Estimates, from a fitted model

Table 1. Selected properties of Pt2Np. ML-estimated formation enthalpy: -0.85 eV atom⁻¹

Table 1. Selected properties of SrMg6Sn3Po. ML-estimated formation enthalpy: -0.50 eV atom⁻¹